{"compound": "SnSbTe", "space_group": "Pnna, orthorhombic", "system": "(001)-oriented surface", "method": "ML-r2SCAN+rVV10", "E_vac − E_VBM [eV]": 5.23}